* molybdenum(110)–rock salt-type sodium chloride (110) interface: ML-r2SCAN+rVV10 spacing 2.45 Å
* titanium nitride (001)–matlockite-type bismuth oxychloride (001) interface: ML-r2SCAN+rVV10 spacing 2.75 Å
* zinc(0001)–olivine-type beryllium aluminate (100) interface: ML-r2SCAN+rVV10 spacing 2.01 Å
* gallium(010)–orthorhombic perovskite-type calcium titanate (100) interface: ML-r2SCAN+rVV10 spacing 1.72 Å
* platinum(111)–TiAl-terminated antiperovskite-type Ti$_{3}$AlN(001) interface: ML-r2SCAN+rVV10 spacing 2.03 Å
* calcium(111)–CrB-type tantalum monoboride (111) interface: ML-r2SCAN+rVV10 spacing 2.31 Å
* thallium(0001)–monoclinic tungsten trioxide-type tungsten trioxide (010) interface: ML-r2SCAN+rVV10 spacing 1.85 Å
* silver(111)–gallium oxide (0001) (corundum type) interface: ML-r2SCAN+rVV10 spacing 2.17 Å
* Bi(0001) on V-ended SrVO3(001) (cubic perovskite structure): ML-r2SCAN+rVV10 spacing 2.82 Å
* nickel(001)–rock salt-type tantalum carbide (001) interface: ML-r2SCAN+rVV10 spacing 1.90 Å
* rhenium(0001)–cubic perovskite-type SrVO$_{3}$(110) interface: ML-r2SCAN+rVV10 spacing 1.40 Å
* antimony(0001)–Al-terminated 211 MAX-type Ti$_{2}$AlN(0001) interface: ML-r2SCAN+rVV10 spacing 2.51 Å